Estimates for ideal, clean interfaces

LaNi2 (111) [Fd-3m]/SrCO3 (001) [Pnma] stack by estimated r²SCAN+rVV10 (remark: this method failed a lab check: work of separation) -> work of separation 0.98 J/m^2
Pd(001) on Sr-ended SrHfO3(010) (orthorhombic perovskite structure) by estimated r²SCAN+rVV10 (remark: this method failed a lab check: a work of adhesion's change between two substrates) -> work of separation 1.28 J/m^2
W (111) [Im-3m]/Ga (100) [Cmce] stack by estimated r²SCAN+rVV10 -> work of separation 3.7 J/m^2
Ho (10-10) [P6_3/mmc]/PdCu3 (111) [Pm-3m] stack by estimated r²SCAN+rVV10 -> work of separation 3.43 J/m^2
ThNi2 (0001) [P6/mmm]/ZnSe (111)A [F-43m] stack by estimated r²SCAN+rVV10 (remark: this method failed a lab check: work of separation) -> work of separation 1.7 J/m^2
interface between In (101) and B-terminated Ta2B (001) by estimated r²SCAN+rVV10 (remark: this method has passed no lab check, and failed one on pairs that react) -> work of separation 2.11 J/m^2
PdTe (0001) [P6_3/mmc]/Ti3AlC2 (0001) [P6_3/mmc] stack by estimated r²SCAN+rVV10 -> work of separation 3.79 J/m^2
interface between Al (001) and corundum-type In2O3 (0001) by estimated r²SCAN+rVV10 (remark: this method failed a lab check: a work of adhesion's change between two substrates) -> work of separation 2.4 J/m^2
Be (10-11) [P6_3/mmc]/W2C (111) [Pbcn] stack by estimated r²SCAN+rVV10 -> work of separation 4.06 J/m^2
ScB2 (10-11) [P6/mmm]/ZrO2 (111) [Fm-3m] stack by estimated r²SCAN+rVV10 (remark: this method failed a lab check: work of separation) -> work of separation 1.61 J/m^2
Ti4O5 (101) [I4/m]/Rh2P (111) [Fm-3m] stack by estimated r²SCAN+rVV10 -> work of separation 3.44 J/m^2
RuB2 (110) [Pmmn]/Ag (100) [Fm-3m] stack by estimated r²SCAN+rVV10 -> work of separation 2.55 J/m^2
Pm-3n Nb3Te(111) on Fm-3m PbSe(111) by estimated r²SCAN+rVV10 (remark: this method failed a lab check: work of separation) -> work of separation 2.19 J/m^2
Tm (10-10) [P6_3/mmc]/MnIr (112) [P4/mmm] stack by estimated r²SCAN+rVV10 -> work of separation 3.78 J/m^2
K2MgH4 (001) [I4/mmm]/BaAgP (10-10) [P6_3/mmc] stack by estimated r²SCAN+rVV10 -> work of separation 0.51 J/m^2
TiN(001) on KTaO3(110) (cubic perovskite structure) by estimated r²SCAN+rVV10 (remark: this method failed a lab check: a work of adhesion's change between two substrates) -> work of separation 1.1 J/m^2
Sc2S3 (001) [Fddd]/4H SiC (10-10) stack by estimated r²SCAN+rVV10 -> work of separation 1.21 J/m^2
Pm-3m LiTl(100) on Pm-3m KMgH3(100) by estimated r²SCAN+rVV10 (remark: this method failed a lab check: work of separation) -> work of separation 0.4 J/m^2
F-43m InSb(110) on I4/mmm Sr2TiO4(001) by estimated r²SCAN+rVV10 -> work of separation 0.43 J/m^2
interface between Ca (001) and NiGe (111) by estimated r²SCAN+rVV10 (remark: this method has passed no lab check, and failed one on pairs that react) -> work of separation 2.19 J/m^2
C2/m Ni3Sn4(20-1) on Pm-3m ScPt3(100) by estimated r²SCAN+rVV10 -> work of separation 3.13 J/m^2
La (100) [Fm-3m]/W (110) [Pm-3n] stack by estimated r²SCAN+rVV10 -> work of separation 3.29 J/m^2
As2S3 (010) [P2_1/c]/CsGeI3 (11-20) [R3m] stack by estimated r²SCAN+rVV10 -> work of separation 0.19 J/m^2
P63mc BeO(11-20) on Fm-3m BaF2(110) by estimated r²SCAN+rVV10 -> work of separation 0.63 J/m^2